Estimated by a model fitted to DFT

Within ML-estimated r2SCAN+rVV10, fcc Cu(111) on a TaN(10$\bar{1}$0) [P$\bar{6}$2m] substrate is found to have a work of separation of 3.24 J/m².
Within ML-estimated r2SCAN+rVV10, tetragonal TaRu(110) on an orthorhombic SiS$_2$(010) substrate (remark: this method failed a lab check: work of separation) is found to have a work of separation of 2.27 J/m².
Within ML-estimated r2SCAN+rVV10, tetragonal MoO$_2$(101) on a hexagonal Be(10$\bar{1}$0) substrate is found to have a work of separation of 2.76 J/m².
pyrite-type PdAs$_2$(110) on a B1 MgO(100) substrate was studied in ML-estimated r2SCAN+rVV10 (remark: this method failed a lab check: work of separation), where its work of separation equals 0.44 J/m².
K(110) on LaInO3(010) (orthorhombic perovskite structure) was studied in ML-estimated r2SCAN+rVV10 (remark: this method failed a lab check: a work of adhesion's change between two substrates), where its work of separation equals 2.21 J/m².
Within ML-estimated r2SCAN+rVV10, cubic AgCl(110) on a hexagonal LaSeF(10$\bar{1}$0) substrate is found to have a work of separation of 0.69 J/m².
I41md NbP(001) on Pbcn Rh2O3(100) was studied in ML-estimated r2SCAN+rVV10 (remark: this method failed a lab check: work of separation), where its work of separation equals 4.52 J/m².
orthorhombic LaYO$_3$(001) on a tetragonal AgInS$_2$(101) substrate was studied in ML-estimated r2SCAN+rVV10, where its work of separation equals 1.34 J/m².
orthorhombic YGe$_3$(010) on a D03 LaMg$_3$(110) substrate was studied in ML-estimated r2SCAN+rVV10, where its work of separation equals 2.34 J/m².
Within ML-estimated r2SCAN+rVV10, monoclinic Nb$_2$Se(001) on a tetragonal CdSiAs$_2$(110) substrate (remark: this method failed a lab check: work of separation) is found to have a work of separation of 0.84 J/m².
Within ML-estimated r2SCAN+rVV10, the Mo(110)/V-ended VB$_2$(0001) interface (remark: this method has passed no lab check, and failed one on pairs that react) is found to have a work of separation of 6.13 J/m².
Within ML-estimated r2SCAN+rVV10, orthorhombic Pd$_3$Te$_2$(010) on an anti-ThCr2Si2-type La$_2$BiO$_2$(103) substrate is found to have a work of separation of 1.28 J/m².
Fm-3m ScS(100) on P4/mmm CuAu(001) was studied in ML-estimated r2SCAN+rVV10, where its work of separation equals 1.71 J/m².
tetragonal La$_2$O$_2$Te(101) on a trigonal BaMg$_2$As$_2$(0001) substrate was studied in ML-estimated r2SCAN+rVV10, where its work of separation equals 0.9 J/m².
D03 LaMg$_3$(110) on a tetragonal W$_2$B(101) substrate was studied in ML-estimated r2SCAN+rVV10, where its work of separation equals 3.02 J/m².
Within ML-estimated r2SCAN+rVV10, Pm-3m MgPd(110) on I4/m Ga2Te5(100) (remark: this method failed a lab check: work of separation) is found to have a work of separation of 1.2 J/m².
P63/mmc Ta2GaC(0001) on P63/mmc Lu(10-10) was studied in ML-estimated r2SCAN+rVV10, where its work of separation equals 4.04 J/m².
trigonal BaMg$_2$Sb$_2$(0001) on a cubic BaZrO$_3$(110) substrate was studied in ML-estimated r2SCAN+rVV10, where its work of separation equals 1 J/m².
P4/mmm NbIr(101) on Pm-3m TiRu(111) was studied in ML-estimated r2SCAN+rVV10, where its work of separation equals 4.38 J/m².
C49 ZrSi$_2$(021) on a B3 BeTe(110) substrate was studied in ML-estimated r2SCAN+rVV10 (remark: this method failed a lab check: work of separation), where its work of separation equals 0.72 J/m².
Within ML-estimated r2SCAN+rVV10, tetragonal CuGaSe$_2$(110) on a cubic AlP(110) substrate is found to have a work of separation of 1.71 J/m².
P63mc MoN(11-20) on Cmc21 BaMgF4(010) was studied in ML-estimated r2SCAN+rVV10 (remark: this method failed a lab check: work of separation), where its work of separation equals 0.83 J/m².
Within ML-estimated r2SCAN+rVV10, orthorhombic YGe$_3$(010) on a cubic TiC(100) substrate is found to have a work of separation of 2.21 J/m².
trigonal Ti$_3$O(0001) on a hexagonal Ti$_2$GaC(0001) substrate was studied in ML-estimated r2SCAN+rVV10, where its work of separation equals 4.47 J/m².
hexagonal Nb$_4$AlC$_3$(0001) on a TiSi$_2$(001) [Fddd] substrate was studied in ML-estimated r2SCAN+rVV10, where its work of separation equals 4.35 J/m².
Rh(001) on MoB(112) (α-MoB structure) was studied in ML-estimated r2SCAN+rVV10 (remark: this method has passed no lab check, and failed one on pairs that react), where its work of separation equals 4.94 J/m².
the K(110)/BaO(110) interface was studied in ML-estimated r2SCAN+rVV10 (remark: this method failed a lab check: a work of adhesion's change between two substrates), where its work of separation equals 0.58 J/m².
Within ML-estimated r2SCAN+rVV10, L12 ScRh$_3$(110) on a monoclinic LaTaO$_4$(001) substrate (remark: this method failed a lab check: work of separation) is found to have a work of separation of 1.95 J/m².
Within ML-estimated r2SCAN+rVV10, trigonal Nd$_2$O$_2$Se(0001) on a monoclinic LaNbO$_4$(110) substrate is found to have a work of separation of 1.08 J/m².
orthorhombic ZrGe$_2$(001) on a cubic MnSe(100) substrate was studied in ML-estimated r2SCAN+rVV10 (remark: this method failed a lab check: work of separation), where its work of separation equals 1.15 J/m².
face-centered cubic Al(100) on an orthorhombic ZnSb(010) substrate was studied in ML-estimated r2SCAN+rVV10 (remark: this method failed a lab check: work of separation), where its work of separation equals 1.15 J/m².
Within ML-estimated r2SCAN+rVV10, rhombohedral RbLaO$_2$(0001) on a zircon-type YVO$_4$(100) substrate is found to have a work of separation of 0.53 J/m².